Surrogate-model predictions

- 4H-SiC, substitutional As on the Si site paired with one Nb atom in place of a host Si atom at nearest-neighbour distance: ML-predicted HSE06 binding energy of the +2 complex -0.43 eV
- quartz (SiO2) (P3221), complex of one Sc atom in place of a host Si atom and a single K interstitial at nearest-neighbour separation: surrogate HSE06 neutral-state association energy 7.42 eV
- β-Si3N4 (P63/m), nearest-neighbour configuration of the Sr_Si substitutional defect and a single Ti atom replacing Si: ML-predicted HSE06 binding energy (positive if they attract) (Sr_Si(+1) + Ti_Si(0) → Sr_Si–Ti_Si(+1)) 0.51 eV
- zircon-type ZrSiO4, Mg on Zr's site next to W on Si's site: ML-HSE06 defect-pair binding energy for Mg_Zr(-2) + W_Si(0) → Mg_Zr–W_Si(-2) 0.31 eV
- quartz-type GeO2, F on O's site next to interstitial Ni: estimated HSE06 fixed-charge binding energy for F_O(+1) + Ni_i(+1) → F_O–Ni_i(+2) -0.75 eV
- germanium, Bi_Ge-Sr_Ge complex: surrogate HSE06 binding energy (positive if they attract) (Fermi level at mid-gap) 0.71 eV
- monoclinic Ga2O3, F on O's site next to Mo on Ga's site: surrogate HSE06 neutral complex dissociation energy 0.07 eV
- rutile TiO2, substitutional Sc on the Ti site in the first coordination shell of Sn on the Ti sublattice: ML-predicted HSE06 stabilization energy of the pair in Sc_Ti(+1) + Sn_Ti(0) → Sc_Ti–Sn_Ti(+1) -0.01 eV
- m-HfO2, nearest-neighbor pair of a copper atom at an interstitial site and niobium at a hafnium site: surrogate HSE06 Fermi-level-dependent binding energy at the host's own trapped hole's level -0.8 eV
- α-Al2O3, interstitial Na atom next to the O monovacancy: ML-estimated HSE06 binding energy of the +3 complex -0.45 eV
- zinc-blende CdTe, Ag on Cd's site next to Mg on Cd's site: surrogate HSE06 binding energy (positive if they attract) (Fermi level at mid-gap) 0.03 eV
- wurtzite GaN, Al_Ga-Na_Ga pair: ML-HSE06 complex binding energy for total charge 0 0.09 eV